Predictions of a model fitted to DFT for known or invented materials (not first-principles results):

crystal, space group, system, theory, remark, result
melt-quenched amorphous Y₂O₃-Al₂O₃ (molar ratio 85:15), -, -, ML-r²SCAN+rVV10, a learned potential made the glass, modulus of elasticity in tension 114 GPa
rhombohedral Ac₆Mg₃V₇O₂₄, R3̄, -, ML-r²SCAN+U, without LO-TO splitting, highest phonon wavenumber at q = 0 (without LO–TO splitting) 743 cm^-1
monoclinic Ca₂AuP₂, C2/m, -, ML-DFT (r2SCAN), -, plasma energy ħω_p 0.86 eV
GaSe, P63/mmc, C on Se's site, ML-r²SCAN+rVV10 with HSE06 band edges, further charges may be stable, ε(0/-1) − Ev 0.41 eV
rhombohedral Ta₃CN, R3m, -, ML-DFT-PBEsol, -, estimated energy band gap 0.00 eV
tetragonal Ir₃As, P4/nmm, -, ML-DFT (r2SCAN), -, estimated energy band gap 0.00 eV
rhombohedral HfSc₃CoSiAs₂, R3m, -, ML-DFT (r2SCAN), -, plasma energy ħω_p 1.50 eV
melt-quenched amorphous Ge₆Sb₃₀Te₆₄ (at.%), -, -, ML-r²SCAN+D3, a learned potential made the glass, energy of formation per atom 0.01 eV atom⁻¹
AgMgInSe3, Cm, -, ML-DFT (r2SCAN), -, estimated energy band gap 0.68 eV
amorphous Mo87Si13 oxynitride with 50% N, -, -, ML-DFT (r2SCAN), a learned potential made the glass, static k value 20.3
"melt-quenched amorphous HfO₂–TiO₂–Al₂O₃–SiO₂ (66 mol% HfO₂, 17 mol% TiO₂, 6.4 mol% Al₂O₃, 10.6 mol% SiO₂)", -, -, ML-r²SCAN+rVV10, a learned potential made the glass, modulus of elasticity in tension 137 GPa
ZrIr2 on β-Ga2O3(100), -, -, ML-r²SCAN with HSE06 band edges, this method failed a lab check, Schottky barrier height for electrons 0.28 eV